Surrogate-model predictions

Q: What does ML-HSE06 give for a carbon–calcium defect pair (C_{O}–Ca_{La}) in rhombohedral perovskite AlLaO3?
A: The complex binding energy (positive = bound) for (C_{O}-Ca_{La})′′′ from C_{O}′′ + Ca_{La}′ is -0.37 eV.